formula & functional & remark & result \\
\hline
La$_{0.5}$Bi$_{0.5}$Ga$_{0.75}$Sc$_{0.25}$O$_3$/KTaO$_3$ heterojunction grown on Ba$_{0.5}$Sr$_{0.5}$TiO$_3$(001) & an ML model of a dielectric-dependent hybrid + SOC & this method failed a lab check & ΔE$_c$ (KTaO$_3$ relative to La$_{0.5}$Bi$_{0.5}$Ga$_{0.75}$Sc$_{0.25}$O$_3$) -1.09 eV \\
β-Al0.25In0.5Ga1.25O3/β-In0.5Ga1.5O3 on β-Al0.25Ga1.75O3(010) & an ML model of a dielectric-dependent hybrid + SOC & this method failed a lab check & ΔE$_c$ (β-In$_{0.5}$Ga$_{1.5}$O$_3$ relative to β-Al$_{0.25}$In$_{0.5}$Ga$_{1.25}$O$_3$) -0.20 eV \\
NaTaO3/BaZr0.5Ge0.5O3 on Y0.5Bi0.5ScO3(001) & an ML model of a dielectric-dependent hybrid + SOC & this method failed a lab check & ΔE$_c$ (BaZr$_{0.5}$Ge$_{0.5}$O$_3$ relative to NaTaO$_3$) 1.91 eV \\
PbZr0.25Ti0.75O3/K0.5Na0.5NbO3 on CaHfO3(001) & an ML model of a dielectric-dependent hybrid + SOC & this method failed a lab check & ΔE$_c$ (K$_{0.5}$Na$_{0.5}$NbO$_3$ relative to PbZr$_{0.25}$Ti$_{0.75}$O$_3$) -0.34 eV \\
CaSnO$_3$/NaTaO$_3$ heterojunction grown on SrTiO$_3$(001) & an ML model of a dielectric-dependent hybrid + SOC & this method failed a lab check & ΔE$_c$ (NaTaO$_3$ relative to CaSnO$_3$) -0.36 eV \\
AgNbO$_3$/PbSnO$_3$ heterojunction grown on SrSnO$_3$(001) & an ML model of a dielectric-dependent hybrid + SOC & this method failed a lab check & ΔE$_c$ (PbSnO$_3$ relative to AgNbO$_3$) 0.63 eV \\
Sr$_{0.5}$Pb$_{0.5}$Zr$_{0.75}$Ti$_{0.25}$O$_3$/Sr$_{0.5}$Ca$_{0.5}$Hf$_{0.25}$Sn$_{0.75}$O$_3$ heterojunction grown on BiScO$_3$(001) & an ML model of a dielectric-dependent hybrid + SOC & this method failed a lab check & ΔE$_c$ (Sr$_{0.5}$Ca$_{0.5}$Hf$_{0.25}$Sn$_{0.75}$O$_3$ relative to Sr$_{0.5}$Pb$_{0.5}$Zr$_{0.75}$Ti$_{0.25}$O$_3$) 0.35 eV \\
Ca$_{0.5}$Pb$_{0.5}$Zr$_{0.25}$Ti$_{0.75}$O$_3$/LaScO$_3$ heterojunction grown on KTaO$_3$(001) & an ML model of a dielectric-dependent hybrid + SOC & this method failed a lab check & ΔE$_c$ (LaScO$_3$ relative to Ca$_{0.5}$Pb$_{0.5}$Zr$_{0.25}$Ti$_{0.75}$O$_3$) 2.58 eV \\
KTa$_{0.5}$Sb$_{0.5}$O$_3$/Ba$_{0.5}$Sr$_{0.5}$Hf$_{0.25}$Ti$_{0.75}$O$_3$ heterojunction grown on KNbO$_3$(001) & an ML model of a dielectric-dependent hybrid + SOC & this method failed a lab check & ΔE$_c$ (Ba$_{0.5}$Sr$_{0.5}$Hf$_{0.25}$Ti$_{0.75}$O$_3$ relative to KTa$_{0.5}$Sb$_{0.5}$O$_3$) -0.88 eV \\
BiAl₀.₂₅Lu₀.₇₅O₃/LaScO₃ heterostructure (substrate: BiScO₃(001)) & an ML model of a dielectric-dependent hybrid + SOC & this method failed a lab check & ΔE$_c$ (LaScO$_3$ relative to BiAl$_{0.25}$Lu$_{0.75}$O$_3$) 1.76 eV \\
PbZr$_{0.5}$Sn$_{0.5}$O$_3$/Sr$_{0.5}$Pb$_{0.5}$SnO$_3$ heterojunction grown on AgTaO$_3$(001) & an ML model of a dielectric-dependent hybrid + SOC & this method failed a lab check & ΔE$_c$ (Sr$_{0.5}$Pb$_{0.5}$SnO$_3$ relative to PbZr$_{0.5}$Sn$_{0.5}$O$_3$) -0.02 eV \\
PbHfO$_3$/La$_{0.5}$Bi$_{0.5}$LuO$_3$ heterojunction grown on BaTi$_{0.5}$Ge$_{0.5}$O$_3$(001) & an ML model of a dielectric-dependent hybrid + SOC & this method failed a lab check & ΔE$_c$ (La$_{0.5}$Bi$_{0.5}$LuO$_3$ relative to PbHfO$_3$) 1.11 eV \\
β-Al$_{1.25}$In$_{0.5}$Ga$_{0.25}$O$_3$/β-Al$_{0.5}$Ga$_{1.5}$O$_3$ heterojunction grown on β-Al$_{0.5}$Ga$_{1.5}$O$_3$(010) & an ML model of a dielectric-dependent hybrid + SOC & this method failed a lab check & ΔE$_c$ (β-Al$_{0.5}$Ga$_{1.5}$O$_3$ relative to β-Al$_{1.25}$In$_{0.5}$Ga$_{0.25}$O$_3$) 0.15 eV \\
β-Al$_{0.25}$In$_{0.5}$Ga$_{1.25}$O$_3$/β-Al$_{0.75}$Ga$_{1.25}$O$_3$ heterojunction grown on β-AlIn$_{0.25}$Ga$_{0.75}$O$_3$(010) & an ML model of a dielectric-dependent hybrid + SOC & this method failed a lab check & ΔE$_c$ (β-Al$_{0.75}$Ga$_{1.25}$O$_3$ relative to β-Al$_{0.25}$In$_{0.5}$Ga$_{1.25}$O$_3$) 1.13 eV \\
β-Al$_{1.5}$In$_{0.5}$O$_3$/β-Al$_{0.5}$In$_{0.25}$Ga$_{1.25}$O$_3$ heterojunction grown on β-In$_{0.5}$Ga$_{1.5}$O$_3$(010) & an ML model of a dielectric-dependent hybrid + SOC & this method failed a lab check & ΔE$_c$ (β-Al$_{0.5}$In$_{0.25}$Ga$_{1.25}$O$_3$ relative to β-Al$_{1.5}$In$_{0.5}$O$_3$) -0.60 eV \\
CaSnO$_3$/LaAl$_{0.5}$Sc$_{0.5}$O$_3$ heterojunction grown on LaSc$_{0.25}$In$_{0.75}$O$_3$(001) & an ML model of a dielectric-dependent hybrid + SOC & this method failed a lab check & ΔE$_c$ (LaAl$_{0.5}$Sc$_{0.5}$O$_3$ relative to CaSnO$_3$) 2.42 eV \\